Estimated by a model fitted to DFT

Q: What does surrogate HSE06 give for an empty Ga lattice site directly beside a single As atom replacing Ga in beta-Ga2O3 (remark: shallow levels aren't counted)?
A: The position of the 0/-1 level above the VBM is 1.54 eV.

Task: estimate the surrogate HSE06 result for Ni at an interstitial site and a single N interstitial on neighbouring sites in α-Al2O3 (remark: shallow levels aren't counted).
Answer: location of ε(+2/+1) above the valence band edge 2.3 eV

Q: What does surrogate HSE06 give for the 1NN complex of one Al atom in place of a host Hf atom with the V_Hf defect in HfO2 (Pca21) (remark: shallow levels aren't counted)?
A: The -2/-3 charge-state transition energy above the VBM is 1.96 eV.

Task: estimate the ML-estimated HSE06 result for B at a site normally held by Si with Zn at a site normally held by Si as its nearest neighbour in β-Si3N4 (remark: shallow levels aren't counted).
Answer: location of ε(0/-1) above the valence band edge 0.64 eV

Task: estimate the ML-estimated HSE06 result for the F_N-N_i pair in wurtzite GaN (P63mc) (remark: shallow levels aren't counted).
Answer: +1/-1 thermodynamic level (from VBM) 3.08 eV

Q: What does ML-HSE06 give for K in place of one Zn atom next to K replacing a Zn atom in wurtzite ZnO (remark: shallow levels aren't counted)?
A: The 0/-2 thermodynamic level (from VBM) is 0.86 eV.

Task: estimate the estimated HSE06 result for the Bi_C-Mg_Si complex in 3C-SiC (remark: shallow levels aren't counted).
Answer: 0/-1 thermodynamic level (from VBM) 1.53 eV

Task: estimate the estimated HSE06 result for a nearest-neighbor pair of a Cu interstitial and Sb on the C site in diamond (remark: shallow levels aren't counted).
Answer: +1/0 level, VBM-referenced 2.85 eV

Task: estimate the ML-predicted HSE06 result for Be at an interstitial site paired with substitutional Ge on the Si site at nearest-neighbour distance in silicon (remark: shallow levels aren't counted).
Answer: transition level above valence band (+2/0) 0.49 eV

Q: What does estimated HSE06 give for Ca on Ge's site next to Na on Ge's site in argutite (GeO2) (remark: shallow levels aren't counted)?
A: The thermodynamic -2/-3 level above the valence band is 1.95 eV.

Q: What does ML-estimated HSE06 give for the Ta_Zn substitutional defect in the first coordination shell of substitutional Cl on the Se site in zinc-blende ZnSe (remark: shallow levels aren't counted)?
A: The ε(+2/+1) above the valence band maximum is 1.64 eV.

Q: What does ML-estimated HSE06 give for the Fe_Al-Zr_Al complex in wurtzite AlN (remark: shallow levels aren't counted)?
A: The location of ε(+1/0) above the valence band edge is 2.61 eV.